ML-r2SCAN predicts that the (110) surface of Cu15TaNb4S20 [P-42m] has an E_vac − E_VBM of 4.75 eV.
ML-r2SCAN+rVV10 predicts that ordered K0.75Na0.25Ba0.25Ca0.75Sb [P63/mmc, #194] has an electron effective mass of 0.63 m₀.
ML-r2SCAN+rVV10 gives amorphous Nb64Bi36 oxide (remark: a learned potential made the glass) a Young's modulus (Y) of 61 GPa.
ML-r2SCAN predicts that MgZrCuZn [F-43m, #216] has an E_form of -0.19 eV per atom.